* Rb4Zr5O12 [R-3]: ML-r²SCAN + spin-orbit coupling conduction-band spin-splitting constant α 0.0000 eV Å